Estimated by a model fitted to DFT

ML-estimated r2SCAN+rVV10 run on R-3m KNdTe2(10-11) on P63/mmc BN(0001) finished: work of separation = 0.2 J/m²
ML-estimated r2SCAN+rVV10 run on SrAg5 (10-10) grown on Bi2O3 (010) (remark: this method failed a lab check: work of separation) finished: work of separation = 1 J/m²
ML-estimated r2SCAN+rVV10 run on TiGa3 (112) grown on In6S7 (001) (remark: this method failed a lab check: work of separation) finished: work of separation = 1 J/m²
ML-estimated r2SCAN+rVV10 run on P63/mmc Mg(10-10) on P63/mmc Cr2AlC(0001) finished: work of separation = 2.9 J/m²
ML-estimated r2SCAN+rVV10 run on MgPd (100) grown on TiN (100) finished: work of separation = 1.9 J/m²
ML-estimated r2SCAN+rVV10 run on CuS (0001) grown on CaAg (001) finished: work of separation = 2.2 J/m²
ML-estimated r2SCAN+rVV10 run on Hf (0001) grown on HfC (100) finished: work of separation = 3.2 J/m²
ML-estimated r2SCAN+rVV10 run on Ni (111) deposited on Si-terminated RuSi (111) (remark: this method has passed no lab check, and failed one on pairs that react) finished: work of separation = 4 J/m²
ML-estimated r2SCAN+rVV10 run on P6/mmm SrAg5(0001) on Cmcm Ca3VN3(010) (remark: this method failed a lab check: work of separation) finished: work of separation = 1 J/m²
ML-estimated r2SCAN+rVV10 run on TiC (100) grown on AgCd2GaS4 (100) (remark: this method failed a lab check: work of separation) finished: work of separation = 0.8 J/m²
ML-estimated r2SCAN+rVV10 run on Pt (001) deposited on Na2O (110) (remark: this method failed a lab check: a work of adhesion's change between two substrates) finished: work of separation = 1.8 J/m²
ML-estimated r2SCAN+rVV10 run on Ga4GeO8 (20-1) grown on KNdTe2 (0001) finished: work of separation = 0.6 J/m²
ML-estimated r2SCAN+rVV10 run on TmAu (110) grown on Rb2SnCl6 (110) (remark: this method failed a lab check: work of separation) finished: work of separation = 1.6 J/m²
ML-estimated r2SCAN+rVV10 run on HfMo2 (100) grown on Hf (0001) finished: work of separation = 4.3 J/m²
ML-estimated r2SCAN+rVV10 run on NdScO3 (100) grown on AgAuF4 (110) finished: work of separation = 1.8 J/m²
ML-estimated r2SCAN+rVV10 run on PtSe2 (0001) grown on SrNb2O6 (011) (remark: this method failed a lab check: work of separation) finished: work of separation = 0.3 J/m²
ML-estimated r2SCAN+rVV10 run on Y4C5 (110) grown on SrMg (110) finished: work of separation = 1.5 J/m²
ML-estimated r2SCAN+rVV10 run on ZrB12 (100) grown on TaB (010) finished: work of separation = 4.9 J/m²
ML-estimated r2SCAN+rVV10 run on Sb (0001) grown on Sn (101) finished: work of separation = 0.6 J/m²
ML-estimated r2SCAN+rVV10 run on NiSb (10-10) grown on TlInSe2 (211) (remark: this method failed a lab check: work of separation) finished: work of separation = 0.6 J/m²
ML-estimated r2SCAN+rVV10 run on ZrC (100) grown on ScSe (100) finished: work of separation = 1.2 J/m²
ML-estimated r2SCAN+rVV10 run on P6/mmm ThNi2(0001) on Fm-3m Rb2S(111) (remark: this method failed a lab check: work of separation) finished: work of separation = 0.6 J/m²
ML-estimated r2SCAN+rVV10 run on AgMg(110) on V2C(111) (ζ-Fe2N structure) (remark: this method has passed no lab check, and failed one on pairs that react) finished: work of separation = 2.3 J/m²
ML-estimated r2SCAN+rVV10 run on Ni(001) on W5Si3(101) (W5Si3 structure) (remark: this method has passed no lab check, and failed one on pairs that react) finished: work of separation = 4.6 J/m²
ML-estimated r2SCAN+rVV10 run on AuSn (10-10) grown on NiGe (011) finished: work of separation = 1.9 J/m²
ML-estimated r2SCAN+rVV10 run on NiTe2 (0001) grown on CuGaSe2 (101) (remark: this method failed a lab check: work of separation) finished: work of separation = 0.4 J/m²
ML-estimated r2SCAN+rVV10 run on Pnma IrSi(010) on P63/mmc Ti2GaN(0001) finished: work of separation = 5 J/m²
ML-estimated r2SCAN+rVV10 run on PbF2 (111) grown on ZnTe (111)A finished: work of separation = 0.7 J/m²
ML-estimated r2SCAN+rVV10 run on Ag2O3 (010) grown on NiF2 (100) finished: work of separation = 0.8 J/m²
ML-estimated r2SCAN+rVV10 run on HoHg (100) grown on Nb3Sn (110) finished: work of separation = 3.4 J/m²
ML-estimated r2SCAN+rVV10 run on P63/mmc Ru(10-10) on Fm-3m LiH(100) (remark: this method failed a lab check: work of separation) finished: work of separation = 2 J/m²
ML-estimated r2SCAN+rVV10 run on Fm-3m Rh2P(111) on P63/mmc BN(0001) (remark: this method failed a lab check: work of separation) finished: work of separation = 0.4 J/m²